Surrogate-model predictions

Q: What does ML-HSE06 give for the nearest-neighbour pair of an extra H atom between lattice sites and Zr on the Si sublattice in orthorhombic Si2N2O (remark: shallow levels aren't counted)?
A: The -1/-3 thermodynamic level (from VBM) is 6.52 eV.

Task: estimate the ML-predicted HSE06 result for interstitial Mn next to interstitial Mn in monoclinic ZrO2 in P21/c (remark: shallow levels aren't counted).
Answer: +2/+1 thermodynamic level (from VBM) 3.45 eV

Q: What does ML-predicted HSE06 give for the 1NN complex of the Si-on-Zn substitution with Ge substituting for Zn in zincite (ZnO) (remark: shallow levels aren't counted)?
A: The thermodynamic +4/+2 level above the valence band is 1.49 eV.

Q: What does ML-HSE06 give for Fe at a site normally held by B and Sc occupying one B site side by side in bulk hexagonal BN (remark: shallow levels aren't counted)?
A: The E(0/-1) − E_VBM is 3.17 eV.

Task: estimate the ML-HSE06 result for the Co_i defect paired with Co at an interstitial site at nearest-neighbour distance in cubic ZnSe (remark: shallow levels aren't counted).
Answer: +1/0 level relative to the VBM 2.15 eV

Q: What does estimated HSE06 give for Mg occupying one Al site in the first coordination shell of the P-on-O substitution in θ-Al2O3 in C2/m (remark: shallow levels aren't counted)?
A: The +4/+3 level, VBM-referenced is 0.64 eV.

Q: What does ML-estimated HSE06 give for sulfur in place of one oxygen atom paired with a tungsten atom occupying a gallium site in β-Ga2O3 (remark: shallow levels aren't counted)?
A: The +5/+3 thermodynamic level (from VBM) is 0.83 eV.

Task: estimate the estimated HSE06 result for a complex of K in place of one Zn atom and substitutional Sb on the Zn sublattice in ZnTe in F-43m (remark: shallow levels aren't counted).
Answer: location of ε(0/-1) above the valence band edge 1.56 eV

Task: estimate the ML-estimated HSE06 result for the As_Si-Cu_i pair in Si-I (remark: shallow levels aren't counted).
Answer: ε(+1/0) above the valence band maximum 0.76 eV

Task: estimate the ML-estimated HSE06 result for P substituting for Si directly beside the Ag-on-Ge substitution in zinc-blende SiGe (an ordered alloy) (remark: shallow levels aren't counted).
Answer: transition level for 0/-1 relative to the VBM 0.62 eV

Task: estimate the ML-predicted HSE06 result for a nearest-neighbor pair of a Li_i interstitial and an extra, interstitial chlorine atom in C in Fd-3m (remark: shallow levels aren't counted).
Answer: ε(0/-1) referenced to the valence band edge 5.14 eV

Q: What does estimated HSE06 give for the As-on-In substitution adjacent to Ta substituting for In in zinc-blende InP (remark: shallow levels aren't counted)?
A: The +3/+2 level relative to the VBM is 0.15 eV.

Task: estimate the ML-predicted HSE06 result for C on As's site next to interstitial F in zinc-blende AlAs in F-43m (remark: shallow levels aren't counted).
Answer: ε(0/-2) − E_V 1.22 eV

Q: What does estimated HSE06 give for Na on In's site next to interstitial F in bixbyite In2O3 (remark: shallow levels aren't counted)?
A: The -2/-3 ionization level above the VBM is 2.06 eV.

Task: estimate the ML-estimated HSE06 result for C on the O sublattice and H at an interstitial site on neighbouring sites in anatase TiO2 (remark: shallow levels aren't counted).
Answer: transition level above valence band (+3/+1) 3.01 eV

Task: estimate the ML-estimated HSE06 result for the first-neighbour pair formed by I at a site normally held by N and a single S atom replacing N in wurtzite AlN in P63mc (remark: shallow levels aren't counted).
Answer: ε(+3/+1) above the valence band maximum 3.93 eV

Task: estimate the ML-estimated HSE06 result for the Si-on-Zn substitution in the first coordination shell of Li at a site normally held by Zn in zinc-blende ZnS in F-43m (remark: shallow levels aren't counted).
Answer: position of the +1/-1 level above the VBM 2.85 eV

Q: What does ML-estimated HSE06 give for W substituting for Hf beside a Te_O substitution in hafnon (HfSiO4) (remark: shallow levels aren't counted)?
A: The E(-2/-3) − E_VBM is 6.3 eV.

Q: What does ML-HSE06 give for the Cr_C-Ge_C complex in β-SiC (remark: shallow levels aren't counted)?
A: The +2/+1 level relative to the VBM is 1.06 eV.

Task: estimate the estimated HSE06 result for interstitial Be next to interstitial H in rutile SnO2 (remark: shallow levels aren't counted).
Answer: ε(+3/+1) referenced to the valence band edge 2.66 eV

Q: What does estimated HSE06 give for In on Ga's site next to a vacancy of Ga in wurtzite GaN in P63mc (remark: shallow levels aren't counted)?
A: The ε(+1/0) − E_V is 0.69 eV.

Task: estimate the ML-HSE06 result for Ta on the Hf sublattice and substitutional As on the Zr site side by side in HfZrO4 in Pc (an ordered alloy) (remark: shallow levels aren't counted).
Answer: ε(-3/-4) − E_V 5.34 eV

Q: What does estimated HSE06 give for In on Be's site next to Si on O's site in wurtzite BeO in P63mc (remark: shallow levels aren't counted)?
A: The +5/+4 ionization level above the VBM is 1.43 eV.

Task: estimate the ML-HSE06 result for Ti on the Ga site next to a Cl_i interstitial in zinc-blende GaAs (remark: shallow levels aren't counted).
Answer: transition level above valence band (+1/0) 0.45 eV